ML estimates (not first-principles results)

Q: What does ML-RPBE give for a Sn2NiTe3(10-12) slab (P3, trigonal)?
A: The adsorption energy of H by RPBE is 0.2 eV.

Task: estimate the ML-RPBE result for an Au12Ni5Sc2(10-11) slab (R-3m, rhombohedral).
Answer: adsorption energy of CO by RPBE -1.3 eV

Q: What does ML-r2SCAN give for a Ru2Ga5Nb2Mn6La(112) slab (I4/mmm, tetragonal)?
A: The adsorption energy of NH3 by r2SCAN is -1.2 eV.

Q: What does an ML model of the study of adsorption in HSE06 (starting from r2SCAN's structures) give for a HgTaAs(210) slab (Pnma, orthorhombic)?
A: The adsorption energy of H by HSE06 is -0.4 eV.

Q: What does ML-r2SCAN give for an Al2Zr3Si4(001) slab (C2, monoclinic)?
A: The adsorption energy of OH by r2SCAN is -1.4 eV.

Q: What does ML-RPBE give for a Ni8FeB2(21-1) slab (C2/m, monoclinic)?
A: The adsorption energy of N by RPBE is -0.3 eV.

Task: estimate the ML-r2SCAN result for a Ru2Ba3O9(150) slab (Cmcm, orthorhombic).
Answer: adsorption energy of S by r2SCAN 0.2 eV

Q: What does ML-r2SCAN give for a (001)-oriented surface of nickel germanide (NiGe) (Pnma, orthorhombic)?
A: The adsorption energy of C by r2SCAN is 3.6 eV.